Learned estimates of DFT results for materials that may not exist (not first-principles results)

formula  space group  system  method  remark  result
cubic KCl(110)/cubic ErNiSb(110), fit 2  -  -  ML-r²SCAN+rVV10 with HSE06 band edges  4f levels left out  valence offset (film less substrate) -5.59 eV
CuNi8Sr3  R-3m  V_Ni migration, path: the easiest  ML-r²SCAN on a learned potential's paths  -  migration barrier 1.11 eV
Al12Co3DyIrSc2  Pm  -  ML-DFT-r2SCAN  -  energy of formation -0.56 eV/atom
Bi3O6Sc  Pnma  -  ML-DFT-r2SCAN  -  energy of formation -1.87 eV/atom
InS  I4/mmm  C in an interstitial position  an ML model of the study of a defect (r²SCAN, against HSE06's band edges)  further charges may be stable  defect's formation energy in mid-gap, under the growth that favours it 3.75 eV
U(P2S6)2  I41/a  (100) surface, from the bulk band edges  ML-DFT-HSE06  -  ionization energy 7.11 eV
cubic BaTe(100)/rhombohedral KTbS2(0001)  -  -  ML-r²SCAN+rVV10 with HSE06 band edges  4f levels left out  valence offset (film less substrate) -1.35 eV
AsKO6Te  P312  -  ML-r²SCAN+rVV10, quasi-harmonic to first order  -  mean linear thermal expansion at 300 K by r2SCAN 10.0 10⁻⁶/K
largely disordered Ti3Hf deposited on Al2O3  -  -  ML-DFT-r2SCAN  a learned potential made the glass  unrelaxed work of separation 4.47 J/m²
(211) HfMoV surface  Imma  -  ML-DFT-r2SCAN  -  surface energy 2.60 J/m2
O32PdSn16Sr7  Cm  -  ML-DFT-r2SCAN  -  estimated band gap 1.27 eV
antimony in molybdenum at 750 K  -  -  ML-DFT-r2SCAN  -  free energy of segregation to grain boundaries -1.10 eV